Approximate values: calculated results with some random noise added.

With the approximate HSE06 hybrid DFT functional, the triple acceptor level (-2/-3) below Ec for C on Si's site next to Hf on Si's site in β-Si3N4 (P63/m) works out to 1.37 eV.
Our approximate r²SCAN+rVV10 with HSE06 band edges estimate of the VBO (PtTe2 − WTe2) for WTe2 on PtTe2 (remark: this method failed a lab check: barrier for holes) is about 0.2 eV.
For the Hg impurity in Mo at T = 650 K, the segregation energy at the most favourable site at the approximate r2SCAN meta-GGA level of theory is about -1.51 eV.
Question: For diffusion of the F_O-V_O complex in bixbyite indium oxide (singly positive) (remark: r2SCAN's barrier changed by -0.48 eV from the smaller supercell to the larger, so it may not be converged in the cell's size; The final single points moved r2SCAN's barrier by +0.17 eV, so it depends on the k-points, or on which electronic state a run finds; At the lowest form or the saddle a carrier is only weakly bound, and spreads over much of the supercell), what is the peak energy of the highest guest-atom jump in approximate r2SCAN meta-GGA? Answer: 0.90 eV.
Next is the InN (11-20)/RbMnF3 (100) heterointerface, where approximate r²SCAN+rVV10 with HSE06 band edges puts the CBO (InN − RbMnF3) at about -3.64 eV.
The energy change on moving the impurity from bulk silicon to the interface for Br (interstitial) at the boundary between the Si0.75Ge0.25 layer and the underlying Si(001) (1.69×10¹⁴ cm⁻²) (remark: the alloy is an ordered stand-in), according to approximate HSE06 hybrid DFT, is -0.15 eV.
The predicted p-type SBH for P63/mmc NiSb(0001) on P63/m Si3N4(0001) (remark: this method failed a lab check: a barrier's change between two metals on one substrate), using approximate r²SCAN+rVV10 with HSE06 band edges, is 1.17 eV.
Method: approximate r²SCAN (Ansatz, unrelaxed); property: dopant segregation energy referenced to the bulk; structure: In for Ge in plane 2 (site 3, with 2 Ge and 2 Si as neighbours) at a contact of amorphous Ti0.50(Si,Ge)0.50 on Si0.5Ge0.5, sample 1; value: -0.9 eV.
System: an O substitutional on N neighboring an O substitutional on N (ON–ON) in hexagonal boron nitride; functional: approximate r2SCAN meta-GGA; pairing energy (O_N^{•} + O_N^{•} -> (O_N–O_N)^{••}, energy released on pairing): about -1.60 eV.
Based on approximate r²SCAN with HSE06 band edges, the n-type SBH for the CoGa/InGaP2 (001) contact (remark: this method failed a lab check: a barrier's change between two contacts on one III–V crystal; this method failed a lab check: a barrier's change between two nitrides or other such compounds on Si or Ge) is estimated at 0.8 eV.
